Estimates for ideal, clean interfaces

Compound; Method; Remark; Result
film of orthorhombic ScGe(111) on hexagonal Tc(10-11); surrogate r2SCAN+rVV10; -; interface separation energy 4.16 J/m²
Fm-3m Pb(100) on Pbcn Mo2C(111); surrogate r2SCAN+rVV10; -; interface separation energy 2.36 J/m²
film of monoclinic Al2O3(100) on orthorhombic LaAsTe(001); surrogate r2SCAN+rVV10; -; interface separation energy 0.45 J/m²
P63/mmc Er(10-11) on P42/mnm TiO2(110); surrogate r2SCAN+rVV10; this method failed a lab check: work of separation; interface separation energy 3.41 J/m²
P21/c Pb2O3(100) on F-43m CdTe(110); surrogate r2SCAN+rVV10; -; interface separation energy 0.49 J/m²
film of tetragonal WSi2(101) on L12 Ni3Si(111); surrogate r2SCAN+rVV10; -; interface separation energy 4.12 J/m²
P-3m1 MgCl2(0001) on P21/c PrCuS2(001); surrogate r2SCAN+rVV10; -; interface separation energy 0.21 J/m²
I4/mmm Sr4P2O(001) on Fd-3m Si(111); surrogate r2SCAN+rVV10; -; interface separation energy 1.3 J/m²
R-3m Ba3V2O8(0001) on P-3m1 TiS2(0001); surrogate r2SCAN+rVV10; -; interface separation energy 0.34 J/m²
film of rhombohedral GeSb2Te4(0001) on CdSb-type ZnAs(001); surrogate r2SCAN+rVV10; -; interface separation energy 0.33 J/m²
film of cubic HfB12(111) on cubic ZrB12(111); surrogate r2SCAN+rVV10; -; interface separation energy 6.5 J/m²
P63/mmc Pm(0001) on Pm-3m HoTl(100); surrogate r2SCAN+rVV10; -; interface separation energy 2.33 J/m²
LaAlO3(10−14) with a Zn(0001) overlayer; surrogate r2SCAN+rVV10; this method failed a lab check: a work of adhesion's change between two substrates; work of interfacial separation per unit area 0.81 J/m²
film of cubic LaTe(100) on rhombohedral MgPSe3(0001); surrogate r2SCAN+rVV10; this method failed a lab check: work of separation; interface separation energy 1.17 J/m²
film of orthorhombic Ru2Si(001) on tetragonal MnF2(100); surrogate r2SCAN+rVV10; this method failed a lab check: work of separation; interface separation energy 0.84 J/m²
film of orthorhombic V2C(110) on cubic LuRh2(110); surrogate r2SCAN+rVV10; -; interface separation energy 5.28 J/m²